At the ML-DFT (r2SCAN) level, TlGaSiTe4 [P31c] shows a SOC-corrected cohesive energy of 2.71 eV per atom. At the ML-DFT (r2SCAN) level, LiYb(CO3)F2 [Pnma, #62] shows a SOC-corrected cohesive energy of 5.54 eV per atom. At the ML-r2SCAN+rVV10 level, Br2Cl [C2, #5] shows a SOC-corrected cohesive energy of 1.68 eV per atom. According to ML-DFT (r2SCAN), InNbF6 [P1, #1] has a SOC-corrected cohesive energy of 4.74 eV per atom. At the ML-DFT (r2SCAN) level, TlCr(SO4)2 [P-3m1, #164] shows a SOC-corrected cohesive energy of 4.47 eV per atom. At the ML-r2SCAN+rVV10 level, Ca2SbH3O2 [P21/m, #11] shows a SOC-corrected cohesive energy of 4.00 eV per atom. At the ML-DFT (r2SCAN) level, Sr3Ca2La4Ru3 [R3m, #160] shows a SOC-corrected cohesive energy of 3.71 eV per atom. At the ML-DFT (r2SCAN) level, Ca4VS [C2/c, #15] shows a SOC-corrected cohesive energy of 3.24 eV per atom.